Approximate values from a learned model for possibly hypothetical materials (not calculations)

* Ba<sub>2</sub>ZrNbSe<sub>6</sub> (Fmmm): ML-r2SCAN, from the Fermi surface average Drude plasma frequency 1.89 eV
* ZnIn<sub>14</sub>Rh (P4/mmm): ML-r2SCAN meta-GGA bare plasma frequency ω<sub>pl</sub> 6.58 eV